Hg0.1875Mg0.8125S/GaAs0.6875Sb0.3125 interface on a (110) GaAs substrate
functional: ML-HSE06 + spin-orbit coupling
remark: this method failed a lab check
conduction band offset ΔE_c (positive if lower in the first layer): 0.17 eV